hexagonal Co (space group #194), dilute solid solution of manganese / ML-DFT-r2SCAN / solution energy relative to the elemental solute 0.2 eV